Estimates, from a fitted model

For each compound: ML-estimated lattice parameter c [Å]; ML-estimated mean atomic volume [Å³]
Al7Eu2P6 (P-421m): 9.56, 21
Na0.94K0.06CuC2 (P4/mmm): 5.73, 18.1
Ru3DySi2 (P6/mmm): 3.744, 15.6
AuLa2 (I4/mcm): 7.12, 30
Nd0.3SrEu0.7CoO4 (I4/mmm): 12.99, 12.8
Bi0.7Sb0.3 (R-3m): 16.68, 34
Ta2H16N8O (R-3): 9.64, 9.1
Co29Y3As4B10 (P4/nmm): 6.64, 10.8
W2K3OCl10 (I4/mmm): 14.23, 26
VNO (P4/nmm): 5.14, 11.4
Sr0.15Ca0.85Co1.4175Ir0.4725As2 (I4/mmm): 11.70, 17.5
Nd2Cd3P7Au9 (P-6): 5.36, 19.3
P0.25Al0.75Te2 (R3m): 10.60, 33
Fe1.77Ni0.96Ru0.27P0.2Si0.8 (I-4): 5.02, 11.8
NiAlHo (P-62m): 3.684, 18.0
BiS24In3 (R3m): 15.22, 25
FeGdGeH (P4/nmm): 7.29, 14.9
Ge0.91Si0.09O2 (P3121): 7.57, 13.1
CsBSe2 (P63/mmc): 8.25, 33
Bi2La8S15 (I41cd): 14.93, 25
ZnEuSeF (P4/nmm): 9.89, 19.6
CuZrGe (P63/mmc): 7.29, 16.2
Au3Ga7La (R-3c): 15.51, 18.6
Ce7Co1.2Ge6.8Sn6 (P6/m): 6.54, 24
Li0.94K0.06WF6 (R-3): 14.01, 14.1
EuPd2Al2 (P4/nmm): 8.79, 19.3
TaSrOF (P4/nmm): 11.83, 15.6
rubidium perbromate (RbBrO4) (I41/amd): 11.91, 18.0
Ni6Te3Br2O12 (P42/mbc): 11.29, 14.1
Co2Na6S5 (P42/mnm): 7.23, 22
TlTa2S2 (R-3m): 17.21, 20
BaNi2Sb2 (P4/mmm): 9.90, 23